# Estimates from a network trained on simulations for real and hypothetical materials (not calculations)

Zn(AsF6)F (P-1); ML-r2SCAN shifted to the HSE06 gap; n(589 nm): 1.46
Na3LaTi2Nb2O12 (C2); ML-r2SCAN shifted to the HSE06 gap; n(589 nm): 2.26
CaAc2ZrO6 (P21/c); ML-r2SCAN shifted to the HSE06 gap; n(589 nm): 2.03
NaAg4AuO4 (C2/m); ML-r2SCAN shifted to the HSE06 gap; n(589 nm): 2.83
Ge2Ta2O7 (Cmc21); ML-r2SCAN+rVV10 shifted to the HSE06 gap; n(589 nm): 2.33
AgSeN4 (C2/c); ML-r2SCAN shifted to the HSE06 gap; n(589 nm): 2.33
KGaSeS (P212121); ML-r2SCAN+rVV10 shifted to the HSE06 gap; n(589 nm): 2.25
Li2BeBi2O5 (C2); ML-r2SCAN shifted to the HSE06 gap; n(589 nm): 2.26
BaLi2SnSeS3 (P-1); ML-r2SCAN+rVV10 shifted to the HSE06 gap; n(589 nm): 2.29
Y2H2IBr3 (P3m1); ML-r2SCAN+rVV10 shifted to the HSE06 gap; n(589 nm): 2.22
Lu6IrO12 (R-3); ML-r2SCAN shifted to the HSE06 gap; n(589 nm): 2.73
KLi2CoF6 (P1); ML-r2SCAN+U shifted to the HSE06 gap; n(589 nm): 1.48
CdGaSbO5 (R32); ML-r2SCAN shifted to the HSE06 gap; n(589 nm): 1.93
Ba2PdO3 (Cmcm); an ML model of an independent-particle absorption spectrum (r2SCAN, shifted to HSE06's gap); n(589 nm): 2.28
Mg2In2S5 (P-3m1); ML-r2SCAN+rVV10 shifted to the HSE06 gap; n(589 nm): 2.47
Rb3S(NO3)Cl4 (Pnma); ML-r2SCAN+U shifted to the HSE06 gap; n(589 nm): 1.67